Estimates for ideal, clean interfaces

Sc(0001) on HfO2(111) (baddeleyite structure)
functional: surrogate r²SCAN+rVV10
remark: this method failed a lab check: a work of adhesion's change between two substrates
work of interfacial separation per unit area: 2.08 J/m^2

Ho (0001) [P63/mmc] grown on Cr2O3 (0001) [R-3c]
functional: surrogate r²SCAN+rVV10
remark: this method failed a lab check: work of separation
interface separation energy: 3.36 J/m^2

TaN (10-10) [P-62m] grown on TbHg (110) [Pm-3m]
functional: surrogate r²SCAN+rVV10
interface separation energy: 3.5 J/m^2

Cu2WS4 (001) [I-42m] grown on ZrO2 (001) [P42/nmc]
functional: surrogate r²SCAN+rVV10
interface separation energy: 0.28 J/m^2

Cu (110) [Fm-3m] grown on VRh3 (110) [Pm-3m]
functional: surrogate r²SCAN+rVV10
interface separation energy: 3.96 J/m^2

P21/c NdPO4(001) on Cmc21 Ag2GeS3(100)
functional: surrogate r²SCAN+rVV10
interface separation energy: 0.38 J/m^2

Ir (001) on W2C (111)
functional: surrogate r²SCAN+rVV10
remark: this method has passed no lab check, and failed one on pairs that react
work of interfacial separation per unit area: 4.82 J/m^2

W (110) on VC (110)
functional: surrogate r²SCAN+rVV10
remark: this method has passed no lab check, and failed one on pairs that react
work of interfacial separation per unit area: 5.71 J/m^2

P212121 BeO2H2(011) on Fm-3m Li3Sb(111)
functional: surrogate r²SCAN+rVV10
interface separation energy: 0.55 J/m^2

YSi2 (10-10) [P6/mmm] grown on NiO (100) [Fm-3m]
functional: surrogate r²SCAN+rVV10
remark: this method failed a lab check: work of separation
interface separation energy: 1.14 J/m^2

Lu (10-10) [P63/mmc] grown on CaCd2As2 (0001) [P-3m1]
functional: surrogate r²SCAN+rVV10
remark: this method failed a lab check: work of separation
interface separation energy: 2.27 J/m^2

R-3m Bi(01-12) on P42/mnm GeO2(100)
functional: surrogate r²SCAN+rVV10
remark: this method failed a lab check: work of separation
interface separation energy: 0.3 J/m^2